In₀.₆₂₅Al₀.₃₇₅As/AlAs₀.₆₈₇₅P₀.₃₁₂₅ grown on GaAs(001)
functional: ML-HSE06 + spin-orbit coupling
remark: this method failed a lab check
band offset CBM(AlAs₀.₆₈₇₅P₀.₃₁₂₅) − CBM(In₀.₆₂₅Al₀.₃₇₅As): 0.0 eV

In₀.₇₅Al₀.₂₅P/Zn₀.₆₈₇₅Cd₀.₃₁₂₅S₀.₆₂₅Se₀.₃₇₅ grown on GaAs(001)
functional: ML-HSE06 + spin-orbit coupling
remark: this method failed a lab check
band offset CBM(Zn₀.₆₈₇₅Cd₀.₃₁₂₅S₀.₆₂₅Se₀.₃₇₅) − CBM(In₀.₇₅Al₀.₂₅P): -0.3 eV

GaAs₀.₅₆₂₅Sb₀.₄₃₇₅/GaAs grown on InP(001)
functional: ML-HSE06 + spin-orbit coupling
remark: this method failed a lab check
band offset CBM(GaAs) − CBM(GaAs₀.₅₆₂₅Sb₀.₄₃₇₅): -0.2 eV

ZnSe₀.₃₁₂₅Te₀.₆₈₇₅/Hg₀.₅₆₂₅Cd₀.₄₃₇₅S grown on ZnSe₀.₃₁₂₅Te₀.₆₈₇₅(001)
functional: ML-HSE06 + spin-orbit coupling
remark: this method failed a lab check
band offset CBM(Hg₀.₅₆₂₅Cd₀.₄₃₇₅S) − CBM(ZnSe₀.₃₁₂₅Te₀.₆₈₇₅): -1.5 eV

InAs/Al₀.₄₃₇₅Ga₀.₅₆₂₅As₀.₅₆₂₅Sb₀.₄₃₇₅ grown on GaAs₀.₅Sb₀.₅(001)
functional: ML-HSE06 + spin-orbit coupling
remark: this method failed a lab check
band offset CBM(Al₀.₄₃₇₅Ga₀.₅₆₂₅As₀.₅₆₂₅Sb₀.₄₃₇₅) − CBM(InAs): 1.0 eV

AlAs₀.₉₃₇₅P₀.₀₆₂₅/InP grown on AlAs₀.₆₂₅Sb₀.₃₇₅(110)
functional: ML-HSE06 + spin-orbit coupling
remark: this method failed a lab check
band offset CBM(InP) − CBM(AlAs₀.₉₃₇₅P₀.₀₆₂₅): -0.4 eV

Zn₀.₀₆₂₅Cd₀.₉₃₇₅Te/InAs₀.₉₃₇₅Sb₀.₀₆₂₅ grown on GaSb(001)
functional: ML-HSE06 + spin-orbit coupling
remark: this method failed a lab check
band offset CBM(InAs₀.₉₃₇₅Sb₀.₀₆₂₅) − CBM(Zn₀.₀₆₂₅Cd₀.₉₃₇₅Te): -1.1 eV

In₀.₃₇₅Ga₀.₆₂₅P/In₀.₀₆₂₅Al₀.₉₃₇₅As grown on GaAs(001)
functional: ML-HSE06 + spin-orbit coupling
remark: this method failed a lab check
band offset CBM(In₀.₀₆₂₅Al₀.₉₃₇₅As) − CBM(In₀.₃₇₅Ga₀.₆₂₅P): -0.1 eV

InAs₀.₈₇₅Sb₀.₁₂₅/In₀.₅Ga₀.₅Sb grown on GaSb(001)
functional: ML-HSE06 + spin-orbit coupling
remark: this method failed a lab check
band offset CBM(In₀.₅Ga₀.₅Sb) − CBM(InAs₀.₈₇₅Sb₀.₁₂₅): 0.8 eV

ZnTe/In₀.₃₇₅Ga₀.₆₂₅As grown on InP(001)
functional: ML-HSE06 + spin-orbit coupling
remark: this method failed a lab check
band offset CBM(In₀.₃₇₅Ga₀.₆₂₅As) − CBM(ZnTe): -1.4 eV

In₀.₁₈₇₅Al₀.₁₂₅Ga₀.₆₈₇₅As/Al₀.₁₈₇₅Ga₀.₈₁₂₅As grown on Al₀.₅Ga₀.₅P(001)
functional: ML-HSE06 + spin-orbit coupling
remark: this method failed a lab check
band offset CBM(Al₀.₁₈₇₅Ga₀.₈₁₂₅As) − CBM(In₀.₁₈₇₅Al₀.₁₂₅Ga₀.₆₈₇₅As): 0.2 eV

ZnSe₀.₈₁₂₅Te₀.₁₈₇₅/GaP₀.₈₁₂₅Sb₀.₁₈₇₅ grown on Al₀.₀₆₂₅Ga₀.₉₃₇₅As₀.₆₂₅Sb₀.₃₇₅(001)
functional: ML-HSE06 + spin-orbit coupling
remark: this method failed a lab check
band offset CBM(GaP₀.₈₁₂₅Sb₀.₁₈₇₅) − CBM(ZnSe₀.₈₁₂₅Te₀.₁₈₇₅): -0.1 eV

Zn₀.₅₆₂₅Cd₀.₄₃₇₅Se/InP grown on GaAs(001)
functional: ML-HSE06 + spin-orbit coupling
remark: this method failed a lab check
band offset CBM(InP) − CBM(Zn₀.₅₆₂₅Cd₀.₄₃₇₅Se): 0.1 eV

Al₀.₈₁₂₅Ga₀.₁₈₇₅As/In₀.₅₆₂₅Al₀.₄₃₇₅P grown on InP(110)
functional: ML-HSE06 + spin-orbit coupling
remark: this method failed a lab check
band offset CBM(In₀.₅₆₂₅Al₀.₄₃₇₅P) − CBM(Al₀.₈₁₂₅Ga₀.₁₈₇₅As): -0.1 eV

GaSb/In₀.₁₂₅Al₀.₈₇₅As₀.₄₃₇₅Sb₀.₅₆₂₅ grown on In₀.₆₈₇₅Al₀.₃₁₂₅As(001)
functional: ML-HSE06 + spin-orbit coupling
remark: this method failed a lab check
band offset CBM(In₀.₁₂₅Al₀.₈₇₅As₀.₄₃₇₅Sb₀.₅₆₂₅) − CBM(GaSb): 0.1 eV

Al₀.₄₃₇₅Ga₀.₅₆₂₅As₀.₃₇₅P₀.₆₂₅/GaAs grown on Al₀.₇₅Ga₀.₂₅As(110)
functional: ML-HSE06 + spin-orbit coupling
remark: this method failed a lab check
band offset CBM(GaAs) − CBM(Al₀.₄₃₇₅Ga₀.₅₆₂₅As₀.₃₇₅P₀.₆₂₅): -0.2 eV

In₀.₈₁₂₅Al₀.₁₈₇₅As/Hg₀.₀₆₂₅Zn₀.₉₃₇₅Te grown on GaSb(110)
functional: ML-HSE06 + spin-orbit coupling
remark: this method failed a lab check
band offset CBM(Hg₀.₀₆₂₅Zn₀.₉₃₇₅Te) − CBM(In₀.₈₁₂₅Al₀.₁₈₇₅As): 1.3 eV

Si₀.₈₁₂₅Ge₀.₁₈₇₅/Si₀.₁₈₇₅Ge₀.₈₁₂₅ grown on Ge(001)
functional: ML-HSE06 + spin-orbit coupling
remark: this method failed a lab check
band offset CBM(Si₀.₁₈₇₅Ge₀.₈₁₂₅) − CBM(Si₀.₈₁₂₅Ge₀.₁₈₇₅): 0.6 eV

In₀.₂₅Ga₀.₇₅N/In₀.₁₈₇₅Ga₀.₈₁₂₅N grown on Al₀.₁₈₇₅Ga₀.₈₁₂₅N(101̄0)
functional: ML-HSE06 + spin-orbit coupling
remark: this method failed a lab check
band offset CBM(In₀.₁₈₇₅Ga₀.₈₁₂₅N) − CBM(In₀.₂₅Ga₀.₇₅N): 0.1 eV

In₀.₁₂₅Ga₀.₈₇₅As₀.₉₃₇₅P₀.₀₆₂₅/GaAs₀.₇₅Sb₀.₂₅ grown on InP(001)
functional: ML-HSE06 + spin-orbit coupling
remark: this method failed a lab check
band offset CBM(GaAs₀.₇₅Sb₀.₂₅) − CBM(In₀.₁₂₅Ga₀.₈₇₅As₀.₉₃₇₅P₀.₀₆₂₅): 0.1 eV

In₀.₁₂₅Al₀.₈₁₂₅Ga₀.₀₆₂₅As/AlSb grown on GaAs(110)
functional: ML-HSE06 + spin-orbit coupling
remark: this method failed a lab check
band offset CBM(AlSb) − CBM(In₀.₁₂₅Al₀.₈₁₂₅Ga₀.₀₆₂₅As): -0.3 eV

GaAs₀.₃₇₅P₀.₆₂₅/MgS₀.₉₃₇₅Se₀.₀₆₂₅ grown on Zn₀.₃₁₂₅Cd₀.₆₈₇₅S(001)
functional: ML-HSE06 + spin-orbit coupling
remark: this method failed a lab check
band offset CBM(MgS₀.₉₃₇₅Se₀.₀₆₂₅) − CBM(GaAs₀.₃₇₅P₀.₆₂₅): 0.4 eV

Al₀.₁₂₅Ga₀.₈₇₅As₀.₈₇₅Sb₀.₁₂₅/Hg₀.₁₈₇₅Zn₀.₈₁₂₅S₀.₃₇₅Se₀.₆₂₅ grown on Ge(110)
functional: ML-HSE06 + spin-orbit coupling
remark: this method failed a lab check
band offset CBM(Hg₀.₁₈₇₅Zn₀.₈₁₂₅S₀.₃₇₅Se₀.₆₂₅) − CBM(Al₀.₁₂₅Ga₀.₈₇₅As₀.₈₇₅Sb₀.₁₂₅): -0.4 eV

In₀.₁₈₇₅Al₀.₀₆₂₅Ga₀.₇₅As/Al₀.₁₂₅Ga₀.₈₇₅As₀.₅P₀.₅ grown on GaAs(001)
functional: ML-HSE06 + spin-orbit coupling
remark: this method failed a lab check
band offset CBM(Al₀.₁₂₅Ga₀.₈₇₅As₀.₅P₀.₅) − CBM(In₀.₁₈₇₅Al₀.₀₆₂₅Ga₀.₇₅As): 0.4 eV

In₀.₂₅Al₀.₁₈₇₅Ga₀.₅₆₂₅As₀.₁₈₇₅P₀.₈₁₂₅/AlAs₀.₉₃₇₅Sb₀.₀₆₂₅ grown on In₀.₂₅Al₀.₇₅As(001)
functional: ML-HSE06 + spin-orbit coupling
remark: this method failed a lab check
band offset CBM(AlAs₀.₉₃₇₅Sb₀.₀₆₂₅) − CBM(In₀.₂₅Al₀.₁₈₇₅Ga₀.₅₆₂₅As₀.₁₈₇₅P₀.₈₁₂₅): -0.1 eV

In0.25Ga0.75As0.625P0.375/In0.0625Al0.9375As on GaAs(001)
functional: ML-HSE06 + spin-orbit coupling
remark: this method failed a lab check
band offset CBM(In₀.₀₆₂₅Al₀.₉₃₇₅As) − CBM(In₀.₂₅Ga₀.₇₅As₀.₆₂₅P₀.₃₇₅): 0.2 eV

Zn₀.₅Cd₀.₅Se/In₀.₄₃₇₅Al₀.₃₁₂₅Ga₀.₂₅As grown on InP(001)
functional: ML-HSE06 + spin-orbit coupling
remark: this method failed a lab check
band offset CBM(In₀.₄₃₇₅Al₀.₃₁₂₅Ga₀.₂₅As) − CBM(Zn₀.₅Cd₀.₅Se): 0.1 eV

InAs/In0.75Ga0.25As0.0625P0.9375 on GaAs(001)
functional: ML-HSE06 + spin-orbit coupling
remark: this method failed a lab check
band offset CBM(In₀.₇₅Ga₀.₂₅As₀.₀₆₂₅P₀.₉₃₇₅) − CBM(InAs): 0.5 eV

In₀.₅Ga₀.₅As₀.₉₃₇₅Sb₀.₀₆₂₅/In₀.₃₇₅Ga₀.₆₂₅As₀.₈₇₅Sb₀.₁₂₅ grown on Zn₀.₃₇₅Cd₀.₆₂₅Se(001)
functional: ML-HSE06 + spin-orbit coupling
remark: this method failed a lab check
band offset CBM(In₀.₃₇₅Ga₀.₆₂₅As₀.₈₇₅Sb₀.₁₂₅) − CBM(In₀.₅Ga₀.₅As₀.₉₃₇₅Sb₀.₀₆₂₅): 0.0 eV

Al₀.₈₁₂₅Ga₀.₁₈₇₅As/MgS grown on GaAs(001)
functional: ML-HSE06 + spin-orbit coupling
remark: this method failed a lab check
band offset CBM(MgS) − CBM(Al₀.₈₁₂₅Ga₀.₁₈₇₅As): 0.1 eV

InAs/In₀.₁₈₇₅Al₀.₈₁₂₅As₀.₅Sb₀.₅ grown on GaAs(110)
functional: ML-HSE06 + spin-orbit coupling
remark: this method failed a lab check
band offset CBM(In₀.₁₈₇₅Al₀.₈₁₂₅As₀.₅Sb₀.₅) − CBM(InAs): 0.6 eV

Si0.5Ge0.5/Si0.40625Ge0.59375 on Si0.75Ge0.25(001)
functional: ML-HSE06 + spin-orbit coupling
remark: this method failed a lab check
band offset CBM(Si₀.₄₀₆₂₅Ge₀.₅₉₃₇₅) − CBM(Si₀.₅Ge₀.₅): 0.0 eV